amorphous Si0.76B0.24OxNy (N/(N+O) = 0.9) by ML-r²SCAN with HSE06's shift (remark: a learned potential made the glass; this method failed a lab check) -> predicted optical gap E_opt from Tauc extrapolation 4.43 eV
stannite Cu2CdSnTe4, (112) face by ML-DFT-r2SCAN -> ionization energy 4.98 eV
amorphous Hf0.85Te0.15OxNy (N/(N+O) = 0.33) by ML-r²SCAN+rVV10 (remark: a learned potential made the glass) -> tensile modulus 142 GPa
Ca2RhGe7 (#115), (110) face by ML-DFT-r2SCAN -> WF 3.93 eV
In8Ga8SbAu7 (#156) by ML-DFT-r2SCAN -> Drude plasma frequency 5.37 eV
Sn4Bi (#166) by ML-DFT-r2SCAN -> ρ(300 K) 15.8 uOhm cm
amorphous Ge18S14Se68 by ML-r²SCAN with HSE06's shift (remark: a learned potential made the glass; this method failed a lab check) -> predicted optical gap E_opt from Tauc extrapolation 1.79 eV
Sb(0001) on LaScO3(010) (orthorhombic perovskite structure) by ML-r²SCAN+rVV10 (remark: this method failed a lab check) -> W_sep 0.79 J/m^2
amorphous Zn0.48In0.4Si0.12O1.32 by ML-r²SCAN+rVV10 (remark: a learned potential made the glass) -> E_form -1.87 eV atom⁻¹
InGaAs (In fraction 0.8125)/Hg0.125Mg0.875S0.375Se0.625, strained to In0.5Al0.5As (001) by ML-HSE06 + spin-orbit coupling (remark: this method failed a lab check) -> valence band offset Ev(In0.8125Ga0.1875As) − Ev(Hg0.125Mg0.875S0.375Se0.625) 1.63 eV
bilayer HgAsSe3 by ML-r²SCAN+rVV10 (remark: this method failed a lab check) -> work of separation W_sep 0.293 J/m^2
orthorhombic strontium zinc oxide (001) with a monoclinic magnesium molybdate (110) overlayer by ML-r²SCAN+rVV10 (remark: this method failed a lab check) -> W_sep 1.09 J/m^2
titanium aluminide (101) on tantalum pentoxide (111) by ML-r²SCAN+rVV10 (remark: this method failed a lab check) -> W_sep 1.83 J/m^2
CsCr2P2 (#139), (001) face by ML-DFT-r2SCAN -> E_surf 0.35 J/m^2
Ta2NbAl12W (#99) by ML-DFT-r2SCAN -> bulk modulus 145 GPa
Pr2Sm3Ga5Ir4 (Cmme) by ML-DFT-r2SCAN -> bulk modulus 103 GPa